Surrogate-model predictions

When the La(111)/YB6(111) interface is calculated with surrogate r2SCAN+rVV10 (remark: this method has passed no lab check, and failed one on pairs that react), the interface separation energy is 2.06 J m⁻².

When the Ag(001)/Ti2N(111) interface is calculated with surrogate r2SCAN+rVV10 (remark: this method has passed no lab check, and failed one on pairs that react), the interface separation energy is 2.27 J m⁻².

We ran surrogate r2SCAN+rVV10 on LiAlSi(100) with a Nb(110) overlayer (remark: this method failed a lab check: work of separation) and found that its work of separation per unit area is 3.13 J m⁻².

When the Y(0001)/MgCO3(10−14) interface is calculated with surrogate r2SCAN+rVV10 (remark: this method failed a lab check: a work of adhesion's change between two substrates), the interface separation energy is 0.82 J m⁻².

When PbS(111) with an Ir(110) overlayer is calculated with surrogate r2SCAN+rVV10 (remark: this method failed a lab check: work of separation), the work of separation per unit area is 1.56 J m⁻².

We ran surrogate r2SCAN+rVV10 on RbO(011) with a CuAl2(211) overlayer (remark: this method failed a lab check: work of separation) and found that its work of separation per unit area is 0.5 J m⁻².

We ran surrogate r2SCAN+rVV10 on Sr(111) on CeO2(110) (fluorite structure) (remark: this method failed a lab check: a work of adhesion's change between two substrates) and found that its interface separation energy is 2.18 J m⁻².

When rhombohedral LaAlO3(0001) with a PtF4(010) overlayer is calculated with surrogate r2SCAN+rVV10, the work of separation per unit area is 1.16 J m⁻².